KHGeO₃ (space group P2₁/c, monoclinic) / ML-HSE06 / predicted direct band gap: 5.60 eV
Ca₂MgIn₅ (space group I4/mmm, tetragonal) / ML-r²SCAN / R(650 nm): 83.1 %